Machine-learning estimates, not calculations

Compound	Theory	Work of separation [J/m²]
hexagonal Ti(0001)/orthorhombic Nb2B3(111)	surrogate r2SCAN+rVV10	4.69
P-43m Cu3TaSe4(100) on I4/mmm Sr3Ti2O7(001)	surrogate r2SCAN+rVV10	0.94